ML-r2SCAN+rVV10 predicts that I4/mmm Ba4Sb2O(001) on Pcca BiGaO3(100), fit 3 (remark: this method failed a lab check) has a W_sep of 1.03 J/m^2.
ML-r2SCAN+rVV10 with HSE06 band edges predicts that NaI(100) (Fm-3m) covered by Pb(111) (Fm-3m) (remark: this method failed a lab check) has an electron barrier height of 1.92 eV.
ML-HSE06, on the structure from r2SCAN predicts that pyrochlore Gd2Hf2O7 has a high-frequency dielectric constant ε∞ of 4.07.
ML-r2SCAN+rVV10 predicts that monoclinic BaInSe3 (P2_1, monoclinic) (remark: without LO-TO splitting) has a highest phonon wavenumber at q = 0 (without LO–TO splitting) of 250 1/cm.